Surrogate-model predictions

estimated r²SCAN+rVV10 run on Pt6Si5(001)/CsF(110) stack (remark: this method failed a lab check: work of separation) finished: interfacial work of separation = 0.73 J/m²
estimated r²SCAN+rVV10 run on Im-3m Cr(110) on I41/amd TiO2(101) (remark: this method failed a lab check: work of separation) finished: interfacial work of separation = 2.17 J/m²